Machine-learning estimates, not calculations

compound  symmetry  case  method  remark  result
monoclinic HfO2  P21/c  Na on Hf's site next to Sc on Hf's site  ML-predicted HSE06  shallow levels aren't counted  transition level above valence band (-2/-4) 2.03 eV
hafnium zirconate  Pc  Sb-I pair (SbZr–IO), chemically ordered alloy  ML-predicted HSE06  shallow levels aren't counted  transition level above valence band (+8/+6) 0.2 eV
zircon-type ZrSiO₄  -  K-Cl pair (KSi–ClO)  ML-HSE06  shallow levels aren't counted  transition level above valence band (-1/-2) 2.62 eV
β-trisilicon tetranitride  P6₃/m  Se-C pair (SeN–CN)  ML-predicted HSE06  shallow levels aren't counted  transition level above valence band (0/-2) 5.13 eV
corundum (aluminum(III) oxide)  -  Cr-C pair (Crᵢ–C_O)  surrogate HSE06  shallow levels aren't counted  transition level above valence band (+2/+1) 2.9 eV
wurtzite zinc monoxide  -  P-Cu pair (PZn–CuZn)  ML-predicted HSE06  shallow levels aren't counted  transition level above valence band (+3/+2) 1.53 eV
4H-carborundum  -  Au-As pair (AuSi–AsSi)  surrogate HSE06  shallow levels aren't counted  transition level above valence band (-1/-2) 2.5 eV
hafnium(IV) silicate  I4₁/amd  Na-Al pair (NaSi–AlHf)  surrogate HSE06  shallow levels aren't counted  transition level above valence band (-1/-2) 2.02 eV
hexagonal lanthanum sesquioxide  P3̄m1  vacancy-Be pair (VO–BeLa)  ML-estimated HSE06  shallow levels aren't counted  transition level above valence band (+1/0) 4.1 eV
h-boron nitride  -  Nb-Be pair (NbB–BeB)  ML-HSE06  shallow levels aren't counted  transition level above valence band (0/-1) 3.69 eV
α-quartz silicon(IV) oxide  P3₂21  Sr-As pair (SrSi–AsO)  ML-predicted HSE06  shallow levels aren't counted  transition level above valence band (-2/-3) 6.11 eV
wurtzite aluminium nitride  P6₃mc  Y-Re pair (YAl–ReAl)  ML-estimated HSE06  shallow levels aren't counted  transition level above valence band (0/-1) 4.51 eV
cubic gallium monophosphide  -  Cr-Se pair (Crᵢ–Se_P)  ML-HSE06  shallow levels aren't counted  transition level above valence band (+2/+1) 0.83 eV
cubic yttrium sesquioxide  Ia3̄  N-Cl pair (Nᵢ–Clᵢ)  ML-estimated HSE06  shallow levels aren't counted  transition level above valence band (-2/-3) 4.43 eV
zinc-blende GaAs  F-43m  Be on Ga's site next to Re on Ga's site  ML-HSE06  shallow levels aren't counted  transition level above valence band (+1/0) 0.47 eV
CuAu-I ordered InGaAs2  P-4m2  Mg on In's site next to a vacancy of In, an ordered alloy  ML-predicted HSE06  shallow levels aren't counted  transition level above valence band (0/-2) 0.43 eV
monoclinic zirconium(IV) oxide  -  Si-Re pair (SiZr–ReZr)  surrogate HSE06  shallow levels aren't counted  transition level above valence band (-2/-3) 5.1 eV
α-quartz germanium(IV) oxide  P3₁21  Cr-Zr pair (Crᵢ–Zr_Ge)  ML-estimated HSE06  shallow levels aren't counted  transition level above valence band (0/-1) 5.39 eV
beta-gallium sesquioxide  C2/m  Co-P pair (Coᵢ–P_Ga)  surrogate HSE06  shallow levels aren't counted  transition level above valence band (+3/+1) 3.05 eV
B1 magnesium monoxide  -  Ni-vacancy pair (Niᵢ–V_O)  ML-HSE06  shallow levels aren't counted  transition level above valence band (+1/0) 4.42 eV
C  Fd-3m  interstitial Na next to interstitial Na  surrogate HSE06  shallow levels aren't counted  transition level above valence band (+2/0) 4.46 eV
indium gallium zinc oxide  P2/m  Cr-P pair (Crᵢ–P_Ga), chemically ordered alloy  ML-predicted HSE06  shallow levels aren't counted  transition level above valence band (+3/+2) 1.84 eV
2H-moly disulfide  -  vacancy-Ag pair (VS–AgMo)  ML-predicted HSE06  shallow levels aren't counted  transition level above valence band (-1/-2) 0.89 eV
cuprite (red copper oxide)  -  Ni-Sr pair (Niᵢ–Sr_Cu)  estimated HSE06  shallow levels aren't counted  transition level above valence band (+2/+1) 0.24 eV